Predictions of a model fitted to DFT for real and hypothetical materials (not calculations).

Crystal; Method; Remark; Young's modulus E [GPa]
amorphous In0.35Sn0.34P0.25Hf0.06O1.95; ML-r2SCAN+rVV10; a learned potential made the glass; 95
amorphous SiH (atomic ratio Si:H = 74:26, 2.201 g/cm3); ML-r2SCAN+rVV10; a learned potential made the glass; 92
amorphous La58B36Sc6 oxide; ML-r2SCAN+rVV10; a learned potential made the glass; 77
amorphous Si67Mo28Al5 oxide; ML-r2SCAN+rVV10; a learned potential made the glass; 53
amorphous Ge0.5Zn0.28W0.22O1.94; ML-r2SCAN+rVV10; a learned potential made the glass; 51.9
amorphous C0.61Al0.29Zr0.1; ML-r2SCAN; "a learned potential made the glass; the modulus is about 15% above a fully relaxed glass's"; 148
amorphous Se0.61Sb0.34Ge0.05; ML-r2SCAN+rVV10; a learned potential made the glass; 18.6
glassy Zr0.69Si0.31O1.5N0.33; ML-r2SCAN+rVV10; a learned potential made the glass; 126
amorphous Bi0.74Zn0.26O1.37; ML-r2SCAN+rVV10; a learned potential made the glass; 45.6
amorphous Ge0.44S0.33Te0.23; ML-r2SCAN+rVV10; a learned potential made the glass; 26.9
amorphous Zn0.54Sn0.3Ga0.16O1.38; ML-r2SCAN+rVV10; a learned potential made the glass; 110
amorphous B0.97Hf0.03Ox; ML-r2SCAN+rVV10; a learned potential made the glass; 35.0
amorphous YAlOx (Y:Al = 89:11); ML-r2SCAN+rVV10; a learned potential made the glass; 113
amorphous Na0.76Hf0.24Ox; ML-r2SCAN+rVV10; a learned potential made the glass; 51.8
amorphous Zr80W20 oxide; ML-r2SCAN+rVV10; a learned potential made the glass; 109
amorphous In0.52Si0.25Ga0.23O1.63; ML-r2SCAN+rVV10; a learned potential made the glass; 96
amorphous Ta41Te34Bi25 oxide; ML-r2SCAN+rVV10; a learned potential made the glass; 60
amorphous BYOx (B:Y = 93:7); ML-r2SCAN+rVV10; a learned potential made the glass; 42.0
amorphous Ti0.58Nb0.25Bi0.14Si0.03O2.05; ML-r2SCAN+rVV10; a learned potential made the glass; 95
amorphous Hf93Al7 oxynitride with 58% N; ML-r2SCAN+rVV10; a learned potential made the glass; 169
amorphous Si0.89Ta0.11Ox; ML-r2SCAN+rVV10; a learned potential made the glass; 67
amorphous Ca0.5Sn0.29Ga0.21O1.4; ML-r2SCAN+rVV10; a learned potential made the glass; 93
amorphous hafnium yttrium oxynitride (Hf0.75Y0.25O1.295N0.387); ML-r2SCAN+rVV10; a learned potential made the glass; 144
amorphous La0.77Mg0.13Hf0.1Ox; ML-r2SCAN+rVV10; a learned potential made the glass; 86